Estimated by a model fitted to DFT

We ran ML-predicted HSE06 on migration of interstitial Re in BN (P63/mmc) (hexagonal, charge +2) and found that its rate-limiting migration barrier is 0.78 eV.